Within ML-r2SCAN+rVV10, the Cu3Au(111)/lithium metasilicate-structured Li2SiO3(100) interface is found to have an interlayer distance at the interface of 2.39 Å.
Within ML-r2SCAN+rVV10, the CoAl(110)/fluorite-structured SrF2(110) interface is found to have an interlayer distance at the interface of 2.25 Å.
Al(111) on Sr2TiO4(001) (K2NiF4 structure) was studied in ML-r2SCAN+rVV10, where its interlayer distance at the interface equals 2.50 Å.
the Fe(110)/FeB-structured TiB(101) interface was studied in ML-r2SCAN+rVV10, where its interlayer distance at the interface equals 1.52 Å.
Within ML-r2SCAN+rVV10, Pd(001) on Ti-ended Ti2GaC(0001) (211 MAX structure) is found to have an interlayer distance at the interface of 2.07 Å.
Within ML-r2SCAN+rVV10, the CuPd(110)/Ti-ended 211 MAX-structured Ti2GaC(0001) interface is found to have an interlayer distance at the interface of 2.21 Å.
Within ML-r2SCAN+rVV10, the Ni(111)/Si-ended FeSi-structured CoSi(111) interface is found to have an interlayer distance at the interface of 1.39 Å.
Re(0001) on Ta2C(0001) (anti-CdI2 structure) was studied in ML-r2SCAN+rVV10, where its interlayer distance at the interface equals 2.34 Å.
the Ag(001)/Sr-ended cubic perovskite-structured SrMoO3(001) interface was studied in ML-r2SCAN+rVV10, where its interlayer distance at the interface equals 3.06 Å.
the Ni(111)/fluorite-structured PbF2(111) interface was studied in ML-r2SCAN+rVV10, where its interlayer distance at the interface equals 2.04 Å.
the CuZn(110)/MnP-structured IrSi(010) interface was studied in ML-r2SCAN+rVV10, where its interlayer distance at the interface equals 1.91 Å.
Au(111) on Bi2O3(−101) (bismite structure) was studied in ML-r2SCAN+rVV10, where its interlayer distance at the interface equals 2.42 Å.